Formula; Symmetry; Case; Method; Remark; Result
monolayer HfSe2 on Nb2CS2; -; -; ML-r²SCAN+rVV10 with HSE06 band edges; this method failed a lab check; Schottky barrier height for electrons 0.9 eV
orthorhombic BeSiN₂(010)/X₁-La₂SiO₅(101̄) heterointerface, lattice match 2; -; -; ML-r²SCAN+rVV10 with HSE06 band edges; -; E_v(film) - E_v(substrate) 0.9 eV
InPSb (Sb fraction 0.375)/AlGaSb (Al fraction 0.3125) heterojunction, coherently strained to (001)-oriented GaSb; -; -; ML-HSE06+SOC; this method failed a lab check; E_c(second layer) - E_c(first layer) 0.8 eV
amorphous P₀.₈Lu₀.₁₄Zr₀.₀₆O₂.₃₃; -; -; ML-r²SCAN with HSE06's shift; "a learned potential made the glass; this method failed a lab check"; estimated E_Tauc 6.3 eV
BaAg₈GeP₂Se₁₂; I222; missing Ba atom; ML-r²SCAN+rVV10 with HSE06 band edges; further charges may be stable; ε(-1/0) − E_v 0.0 eV
CaSi₂O₅; P1̄; N substituting for O, in the growth that favours it most; ML-r²SCAN with HSE06 band edges; further charges may be stable; energy of defect formation with the Fermi level at the gap centre 1.2 eV
ordered Ba₀.₅Sr₀.₅SiWN₄; Imm2; -; ML-DFT (r2SCAN); -; bulk modulus B_0 105 GPa
Sr3SiO; C2/c; -; ML-DFT (r2SCAN); -; high-frequency dielectric constant ε_∞ (r2SCAN) 11